Calculated results with some random noise added

monoclinic HfO2 (space group P21/c), interstitial Cu by approximate HSE06 -> +1/-1 charge-state transition energy above the VBM 4.91 eV